Estimated by a model fitted to DFT

Sr4P2O(101) grown on Rb2S(111) / ML-estimated r2SCAN+rVV10 / work of separation (WoS): 0.42 J m-2
KBr(100) grown on MgAl2Se4(0001) / ML-estimated r2SCAN+rVV10 / work of separation (WoS): 0.19 J m-2
TbHg(110) grown on ScGe2(010) / ML-estimated r2SCAN+rVV10 / work of separation (WoS): 2.21 J m-2
MgPd(111) grown on cubic ZnS(110) / ML-estimated r2SCAN+rVV10 (remark: this method failed a lab check: work of separation) / work of separation (WoS): 1.4 J m-2
TaO2(100) grown on Rh2P(111) / ML-estimated r2SCAN+rVV10 / work of separation (WoS): 1.27 J m-2
Zr2Si(001) grown on In(001) / ML-estimated r2SCAN+rVV10 / work of separation (WoS): 2.64 J m-2
Zr5Te4(110) grown on HfGe2(010) / ML-estimated r2SCAN+rVV10 / work of separation (WoS): 1.68 J m-2
Rb2HgO2(001) grown on Ba2BiSbO6(10-14) / ML-estimated r2SCAN+rVV10 / work of separation (WoS): 0.29 J m-2
Pt(001)/WSi2(001) / ML-estimated r2SCAN+rVV10 (remark: this method has passed no lab check, and failed one on pairs that react) / interfacial cleavage energy: 5.25 J m-2
Co(0001) on Y2Si2O7(111) (thortveitite structure) / ML-estimated r2SCAN+rVV10 (remark: this method failed a lab check: a work of adhesion's change between two substrates) / interfacial cleavage energy: 0.89 J m-2
Y2C(0001) grown on MnAs(10-10) / ML-estimated r2SCAN+rVV10 / work of separation (WoS): 2.33 J m-2
Zr5Te4(110) grown on TiSe(10-10) / ML-estimated r2SCAN+rVV10 / work of separation (WoS): 0.6 J m-2
AlP(100) grown on cubic CdSe(100) / ML-estimated r2SCAN+rVV10 / work of separation (WoS): 1.06 J m-2
TiN(001)/tetragonal zirconia-structured ZrO2(001) / ML-estimated r2SCAN+rVV10 (remark: this method failed a lab check: a work of adhesion's change between two substrates) / interfacial cleavage energy: 1.02 J m-2
Al4C3(0001) grown on SrZnO2(100) / ML-estimated r2SCAN+rVV10 / work of separation (WoS): 1.11 J m-2
Pmmn Ag3Sn(001) on R-3m BaSiF6(11-20) / ML-estimated r2SCAN+rVV10 (remark: this method failed a lab check: work of separation) / work of separation (WoS): 0.3 J m-2
Pt3Ge(211) grown on LaZn5(0001) / ML-estimated r2SCAN+rVV10 / work of separation (WoS): 3.5 J m-2
Ti2AlN(0001) grown on YZn(110) / ML-estimated r2SCAN+rVV10 / work of separation (WoS): 3.25 J m-2
Im-3m Na(100) on P63/mmc NbSe2(0001) / ML-estimated r2SCAN+rVV10 / work of separation (WoS): 1.35 J m-2
Ni2B(101) grown on Zr2Si(101) / ML-estimated r2SCAN+rVV10 / work of separation (WoS): 4.16 J m-2
TiAlN2(001) [rock salt (100)] grown on LaSn3(100) / ML-estimated r2SCAN+rVV10 / work of separation (WoS): 1.5 J m-2
Fd-3m ZrMo2(100) on Fm-3m PaAs(100) / ML-estimated r2SCAN+rVV10 / work of separation (WoS): 3.06 J m-2
Ibam SiSe2(010) on R3m CsGeI3(11-20) / ML-estimated r2SCAN+rVV10 / work of separation (WoS): 0.16 J m-2
Pt(110) grown on Mg(10-11) / ML-estimated r2SCAN+rVV10 / work of separation (WoS): 4.26 J m-2